- La12SiO20 (I23), Cr_Si center: an ML model of the study of a defect (r2SCAN, against HSE06's band edges) (remark: further charges may be stable) defect's formation energy in mid-gap, under the growth that favours it -0.28 eV
- α-cristobalite-structured SiO2(001) covered by RuAl(110): ML-r2SCAN+rVV10 with HSE06 band edges electron barrier 3.33 eV